{"compound": "tetragonal NbCr2Ge2W2C", "space_group": "P4/mmm, tetragonal", "method": "ML-DFT (r2SCAN)", "ratio of bulk to shear moduli (K/G)": 1.85}
{"compound": "orthorhombic Ga4MgO7 (gallium magnesium oxide)", "space_group": "Pmn2_1, orthorhombic", "method": "ML-DFT (r2SCAN)", "polaronic electron mass [m_0]": 0.51}